Estimates, from a fitted model

ML-estimated refractive index:
sodium gold oxide (Na₃AuO₃): 1.8
Y2Sb5F21: 1.6
Ca₀.₂₆₆Cu₀.₁₁₄Sr₀.₃₁Ba₀.₃₁F₂: 1.4
C₂HgKN₂: 1.5
TlBr3: 2.2
silver gallium tin oxide (AgGaSnO₄) (Pbcm): 2.0
Be₂Ge₂O₇Rb₂: 1.6
F₆Hf₃O₉Yb₄: 1.8
BaCS₃: 2.1
C₆Cs₃FeN₆: 1.6
Zn2As1.9P0.1O7: 1.8
tantalum iodide (Ta₆I₁₁): 2.6
Li₂MgSiTe₄: 2.5
aluminum gallium carbide (Al₃.₇₆Ga₀.₂₄C₃): 2.7
aluminum tin arsenide (AlSnAs): 3.5
lanthanum silver oxide (LaAgO₂): 2.1
CaCrSeO6: 2.0
BBeH₅: 1.5
Ca₂Cl₈Co₃F₂₀P₆: 1.5
Ba₀.₈₇₂Ca₀.₉₈₃Sr₀.₁₄₇Zr₀.₀₂C₁.₉₈O₆ (P321): 1.7
F₃INa₆O₉Se₃: 1.6
F₃H₄HgKO₂: 1.5
NiH4Cl2O2: 1.7
CrGe₅O₈: 2.1